SnPS glass (atomic ratio Sn:P:S = 8:82:10) | ML-r2SCAN+rVV10 (remark: a learned potential made the glass) | density (d) 3.2 g/cc